Machine-learning estimates, not calculations

hexagonal MoC(10-10) on cubic BaSnO<sub>3</sub>(100) by estimated r2SCAN+rVV10 (remark: this method failed a lab check: work of separation) → work of separation 1.78 J m-2
cubic ScPtSb(110) on tetragonal PdS(101) by estimated r2SCAN+rVV10 → work of separation 2.25 J m-2
cubic YH<sub>2</sub>(111) on cubic CoSi(100) by estimated r2SCAN+rVV10 → work of separation 2.44 J m-2
trigonal TiTe<sub>2</sub>(0001) on orthorhombic Y<sub>4</sub>C<sub>5</sub>(110) by estimated r2SCAN+rVV10 → work of separation 1.22 J m-2
orthorhombic Pd<sub>3</sub>S(001) on hexagonal MoSe<sub>2</sub>(0001) by estimated r2SCAN+rVV10 (remark: this method failed a lab check: work of separation) → work of separation 1.04 J m-2
orthorhombic Fe<sub>3</sub>C(010) on tetragonal Pt<sub>2</sub>Si(101) by estimated r2SCAN+rVV10 → work of separation 3.97 J m-2
W(110) [Im-3m] on orthorhombic GdScO<sub>3</sub>(100) by estimated r2SCAN+rVV10 (remark: this method failed a lab check: work of separation) → work of separation 2.41 J m-2
cubic Co(110) on TiSi<sub>2</sub>(111) [Fddd] by estimated r2SCAN+rVV10 → work of separation 3.93 J m-2